AgCrZrSe4 (Ima2) | ML-r2SCAN meta-GGA | inverse volume compressibility 64 GPa
Th9CuSi3S5 (P21) | ML-r2SCAN+rVV10 | spontaneous magnetization 0.02 T
Bi4PtPd (P21/c) | ML-r2SCAN+rVV10 | electronic density of states at the Fermi level N(EF) 0.33 per eV per atom
Na5SrAgGe2As4 (C2) | ML-r2SCAN + SOC | conduction band spin-splitting energy 3 meV
MnCo3Nb2 (P63/mmc) | ML-r2SCAN meta-GGA | spontaneous magnetization 0.49 T
Zn2La4S (C2/m) | ML-r2SCAN meta-GGA | S-wave velocity VS 1.7 km/s
GaScSb2 (Pmn21) | ML-r2SCAN+rVV10 | cohesive energy (E_coh) 3.8 eV/atom
IrAs3 (iridium triarsenide) (Im-3), hydrogen in an interstitial position, in the growth that favours it most | ML-r2SCAN with HSE06 band edges (remark: further charges may be stable) | energy of formation for net charge -1 with the electron chemical potential at the VBM 1.8 eV
RhY2Si2 (P4/mbm) | ML-r2SCAN meta-GGA | ρλ product along the best axis 17 ×10⁻¹⁶ Ω m²
KNd2AgSe4 (Cmcm) | ML-r2SCAN+rVV10 | energy offset between the first and second valence bands 0.04 eV
FeSiSbO6 (P42nm) | ML-r2SCAN+U shifted to the HSE06 gap | direct-transition absorption coefficient α(589 nm) 0 per μm
Cu3WAs4 (Pm-3m) | ML-r2SCAN+rVV10 | reflectivity at 450 nm 57 %